CdF2·2H2O [I-4m2] / ML-r2SCAN (remark: without LO-TO splitting) / highest optical phonon frequency at Γ 3406 cm⁻¹
orthorhombic Pt-In-Hf compound Pt3In2Hf2 [No. 71] / ML-r2SCAN / intraband plasma frequency 3.8 eV